| compound | symmetry | theory | result |
|---|---|---|---|
| rhombohedral LiTi$_4$V$_3$N$_8$ (lithium titanium vanadium nitride) | R-3m, rhombohedral | ML-r²SCAN | mean imaginary part of the interband dielectric function from 800 to 2500 nm 33.3 |
| monoclinic Sr$_4$GaSiP$_2$Pd$_7$ | Pm, monoclinic | ML-r²SCAN | R(450 nm) 40.9 % |